Estimated by a model fitted to DFT

When the Cs2O (0001) [R-3m]/MgB9N (0001) [R-3m] interface is calculated with surrogate r2SCAN+rVV10, the interface separation energy is 0.37 J m-2. We ran surrogate r2SCAN+rVV10 on the BaNbO3 (100) [Pm-3m]/TiRe (110) [Pm-3m] interface and found that its interface separation energy is 2.73 J m-2. When the Nb2B3 (010) [Cmcm]/C (110) [Fd-3m] interface is calculated with surrogate r2SCAN+rVV10 (remark: this method failed a lab check: work of separation), the interface separation energy is 4.93 J m-2. We ran surrogate r2SCAN+rVV10 on Ir(001) on NaTaO3(120) (orthorhombic perovskite structure) (remark: this method failed a lab check: a work of adhesion's change between two substrates) and found that its work of interfacial separation per unit area is 1.34 J m-2.